| formula | symmetry | case | theory | result |
|---|---|---|---|---|
| Y4Sc2O9 | P1 | - | ML-r2SCAN | Debye temperature 542 K |
| Ba2V2Si3SnO15 | C2/c | T/K = 300 | ML-r2SCAN | median mean free path of heat carriers 10.5 nm |